ML-r²SCAN predicts that Ca$_2$Pd$_4$ZnAl$_3$ in P$\bar{4}$m2 has a density of states at the Fermi level of 0.44 per eV per atom.